Ir5Rh3 (P4/mmm), (104) slab | ML-DFT (r2SCAN) | workfunction 5.41 eV
Ni2CrVSi2 (P21/m), (20-1) slab | ML-DFT-PBEsol | workfunction 4.50 eV
Bi5Tc4MoTaSc4 (Pma2), (100) slab | ML-DFT-PBEsol | workfunction 3.89 eV
SnAl2Mn (P4/mmm), (221) slab | ML-DFT (r2SCAN) | workfunction 4.20 eV